Surrogate-model predictions

Formula; Method; Remark; Result
Pm-3m ruthenium aluminide (110)/Fm-3m lithium bromide (100) interface; surrogate r²SCAN+rVV10; this method failed a lab check: work of separation; separation work 0.51 J/m2
Ti(0001) on ZrO2(110) (polar orthorhombic hafnia structure); surrogate r²SCAN+rVV10; this method failed a lab check: a work of adhesion's change between two substrates; ideal work of separation (W_sep) 2.65 J/m2
P42/mnm CrO2(100) on P42/mnm MnF2(100); surrogate r²SCAN+rVV10; this method failed a lab check: work of separation; separation work 1.16 J/m2
Fm-3m platinum(111)/P2_1/m PbTi3O7(001) interface; surrogate r²SCAN+rVV10; this method failed a lab check: work of separation; separation work 1.28 J/m2
Fm-3m PtIn2(110) on Pnnm Bi2O2S(110); surrogate r²SCAN+rVV10; this method failed a lab check: work of separation; separation work 0.62 J/m2
Fm-3m LaP(100) on Fm-3m KCl(100); surrogate r²SCAN+rVV10; -; separation work 0.62 J/m2
Pbcn divanadium carbide (111)/Pnma titanium monoboride (001) interface; surrogate r²SCAN+rVV10; -; separation work 5.45 J/m2
Pnma dinickel silicide (101)/I4/mcm ditungsten boride (101) interface; surrogate r²SCAN+rVV10; -; separation work 5.11 J/m2
R-3c PrAlO3(01-12) on C2/m As2Te3(001); surrogate r²SCAN+rVV10; -; separation work 0.71 J/m2
Fm-3m Fe3Si(111) on C2/c ZnSiO3(110); surrogate r²SCAN+rVV10; this method failed a lab check: work of separation; separation work 1.7 J/m2
P-3m1 tantalum hemicarbide (0001)/Fm-3m strontium fluoride (111) interface; surrogate r²SCAN+rVV10; this method failed a lab check: work of separation; separation work 0.64 J/m2
I4_1md niobium arsenide (001)/P6_3/mmc sodium antimonide (0001) interface; surrogate r²SCAN+rVV10; this method failed a lab check: work of separation; separation work 1.17 J/m2
Pm-3n Nb3Te(100)/Fm-3m rubidium sulfide (110) interface; surrogate r²SCAN+rVV10; this method failed a lab check: work of separation; separation work 1.11 J/m2
I4/mmm bismuth oxyselenide (101)/I4/mmm bismuth oxytelluride (101) interface; surrogate r²SCAN+rVV10; -; separation work 1.25 J/m2
Fm-3m SrS(100) on R-3m KErTe2(10-11); surrogate r²SCAN+rVV10; -; separation work 0.32 J/m2
Fddd RuAl2(001) on R-3m TlBiTe2(0001); surrogate r²SCAN+rVV10; -; separation work 0.86 J/m2
I-42d copper aluminum ditelluride (110)/Pm-3m barium stannate (100) interface; surrogate r²SCAN+rVV10; -; separation work 1.43 J/m2
P4/nmm neodymium oxychloride (001)/R-3m LaCuO2(01-12) interface; surrogate r²SCAN+rVV10; -; separation work 0.65 J/m2
P6_3/mmc holmium(0001)/Pm-3m HoHg(111) interface; surrogate r²SCAN+rVV10; -; separation work 2.53 J/m2
Pm-3m lead titanate (110)/Pnma neodymium scandate (100) interface; surrogate r²SCAN+rVV10; -; separation work 2.79 J/m2
I-42d AgGaS2(103) on P63/mmc InGaO3(0001); surrogate r²SCAN+rVV10; -; separation work 1.34 J/m2
C2/m Y2Si2O7(010) on Fm-3m ZrO2(111); surrogate r²SCAN+rVV10; -; separation work 1.15 J/m2
Fdd2 platinum tetrafluoride (100)/F-43m aluminum phosphide (110) interface; surrogate r²SCAN+rVV10; -; separation work 3.06 J/m2
Pnma Ni2Si(001) on P-6m2 ZrTe(10-11); surrogate r²SCAN+rVV10; -; separation work 3.19 J/m2